{"formula": "CuAu8Sn2", "sg": "Immm", "xc": "ML-DFT-r2SCAN", "formation energy per atom [eV per atom]": 0.0}
{"formula": "InZr3N5", "sg": "P6_3mc", "xc": "ML-DFT-r2SCAN", "electron effective mass [mₑ]": 0.7}